Estimated by a model fitted to DFT

At the ML-r2SCAN+rVV10 level, orthorhombic CoGe2(110) grown on antiperovskite Ti3AlC(110) shows an interface separation energy of 4.71 J m-2.